Values estimated by a neural network for possibly hypothetical materials

crystal & symmetry & system & theory & remark & formation energy (E$_F$ = E$_g$/2) [eV] \\
\hline
scandium orthoborate & R$\bar{3}$c & fluorine-on-oxygen substitution, at the chemical potential limit most favorable to the defect & ML-r2SCAN with HSE06 band edges & further charges may be stable & 0.17 \\